At the ML-r2SCAN, quasi-harmonic to first order level, NaC4 (space group C2/m) shows a mean linear thermal expansion at 300 K by r2SCAN of 22.0 10⁻⁶/K.
According to ML-r2SCAN with HSE06 band edges, thulium substituting for barium (Tm_{Ba}) in Al4BaO7 (space group Pmn21, orthorhombic) (remark: further charges may be stable; 4f levels left out) has a transition level above valence band (+1/0) of 5.25 eV.